Estimates for ideal, clean interfaces

ML-r2SCAN+rVV10 gives Pd<sub>2</sub>Si(10−11) covered by Y(0001) (remark: this method has passed no lab check, and failed one on pairs that react) a work of separation (WoS) of 3.31 J/m^2.
ML-r2SCAN+rVV10 predicts that K<sub>2</sub>PtS<sub>2</sub>(001) [Immm] grown on Gd<sub>3</sub>GaO<sub>6</sub>(110) [Cmc2<sub>1</sub>] has a work of interfacial separation of 0.89 J/m^2.
ML-r2SCAN+rVV10 gives Pm-3m NbIr3(111) on P6/mmm AlB2(0001) a work of interfacial separation of 4.91 J/m^2.
ML-r2SCAN+rVV10 gives Ni<sub>5</sub>Ge<sub>3</sub>(100) [C2] grown on HgCdTe<sub>2</sub>(001) [P-4m2] [zincblende (100)] (remark: this method failed a lab check: work of separation) a work of interfacial separation of 1.58 J/m^2.
ML-r2SCAN+rVV10 predicts that Zr<sub>5</sub>Si<sub>3</sub>(10-10) [P6<sub>3</sub>/mcm] grown on ZrRh<sub>3</sub>(110) [Pm-3m] has a work of interfacial separation of 5.35 J/m^2.
ML-r2SCAN+rVV10 gives Zr(10-11) [P6<sub>3</sub>/mmc] grown on GaN(110) [F-43m] (remark: this method failed a lab check: work of separation) a work of interfacial separation of 3.61 J/m^2.
ML-r2SCAN+rVV10 predicts that CoGe(100) [C2/m] grown on Li(110) [Im-3m] has a work of interfacial separation of 2.35 J/m^2.
ML-r2SCAN+rVV10 gives Pm-3m PdCu3(100) on P21/m V2O5(001) (remark: this method failed a lab check: work of separation) a work of interfacial separation of 1.32 J/m^2.